LaPd2PtGe (space group Imm2); ML-r²SCAN; Drude plasma frequency: 3.94 eV